Within ML-r2SCAN+U, SnHgF₄ (P1̄, No. 2) is found to have a minimum lattice thermal conductivity κ_min of 0.515 W/mK.
MgF2 (P-3m1) was studied in ML-HSE06, where its R (below Eg) equals 0.0252.